Estimates, from a fitted model

Each compound, then its ML-estimated volume per atom [Å³]
V2Ag2O7F2 | 13.37
Er3Fe0.06Al4.94O12 | 10.71
Nd2SnC3O8 | 13.81
Pb2Hg3Cu7O14 | 12.68
K4H6Fe2Ag4F | 16.90
Pb0.99Cr0.01S | 26.0
Rb3Lu(TaO4)2 | 17.57
Ga5Rh3 | 14.70
KBiF4 | 16.07
Eu2ZnAg2O3 | 16.12
Ca3Ti3O4 | 14.05
AlH4O2F3 [P21/c] | 8.32
Cs7H12Pt4C16N16O6 | 17.28
K4Si1.6Ga0.4Au7 | 25.0
Sn2MoH5N6PO7 | 12.34
TbLiAs2 [Pnma, no. 62] | 19.67